Calculated results with some random noise added

Q: What does approximate r2SCAN give for Ag atom at an interstitial site with charge 0 in CaF2 (Fm-3m) (fluorite-type, unpaired electrons: 1)?
A: The migration enthalpy (in all three dimensions) is 0.29 eV.

Task: estimate the approximate r2SCAN result for Al_int with charge +1 in zinc-blende GaAs.
Answer: migration barrier (in all three dimensions) 1.12 eV

Task: estimate the approximate r2SCAN result for the +1 state of H_int in In2O3 (Ia-3) (bixbyite).
Answer: kinetic barrier to long-range diffusion (in all three dimensions) 0.76 eV

Q: What does approximate HSE06 give for mobile interstitial As in charge state +1 in zinc-blende ZnSe?
A: The migration barrier (in all three dimensions) is 0.92 eV.